These calculated values have been blurred a little, so none is exact

Within approximate HSE06, the tin-strontium pair (SnHf–SrHf) in monoclinic hafnium oxide in P21/c, monoclinic is found to have a binding energy (positive if they attract) (Sn_Hf(0) + Sr_Hf(-2) → Sn_Hf–Sr_Hf(-2)) of 0.55 eV.